Learned estimates of DFT results for known or invented materials

LaAlN2(101) surface (space group I-42d, No. 122), from the bulk band edges / ML-r2SCAN / ionisation energy 2.54 eV
Zn2As2O7 (zinc pyroarsenate) (space group C2/c, No. 15), (11-1)-oriented surface, from the bulk band edges / ML-HSE06 / ionisation energy 8.93 eV
La2ScTaO7(010) surface (space group Imma, No. 74), from the bulk band edges / ML-HSE06 / ionisation energy 5.67 eV
Bi2S3 (bismuth(III) sulfide) (space group P2_1/m, No. 11), (10-1)-oriented surface, from the bulk band edges / ML-HSE06 / ionisation energy 5.87 eV
FeTlF4(001) surface (space group P2_1/c, No. 14), from the bulk band edges / ML-r²SCAN+U / ionisation energy 7.26 eV
LiTl2SbS4(101) surface (space group I-4, No. 82), from the bulk band edges / ML-r2SCAN / ionisation energy 5.34 eV
Mg3Au(CN)3(21-30) surface (space group P6_3/m, No. 176), from the bulk band edges / ML-r2SCAN / ionisation energy 4.45 eV
SrHfO3 (strontium hafnate) (space group P4mm, No. 99), (100)-oriented surface, from the bulk band edges / ML-r2SCAN / ionisation energy 5.08 eV